Estimates, from a fitted model

Table. ML-estimated band gap [eV].
Li1.97Ag0.03S, 4.0
Ag0.5Li0.5SbSe2, 1.0
ZnS3 (space group P-421m), 2.6
Sr3Ga0.99Al0.01P3, 1.3
O7 Sr2 Te2, 3.4
Al1 In1 Se4 Tl2, 1.6
Li2S0.9O0.1, 4.4
Li7VSe6, 1.6
Y3Hf0.12Si1.88ClO8, 6.4
triclinic Ba1 F12 Sb2 (space group P-1), 6.7
YbBi2S4, 0.9
Cu3 S4 Ta1 Ti1, 1.6
Sb0.85Os0.15I, 0.9
Pb0.92Ge0.08S, 0.68
Ba0.06Cu0.94O, 1.2
Cd2 Cr2 O5 S2 Sr3, 1.8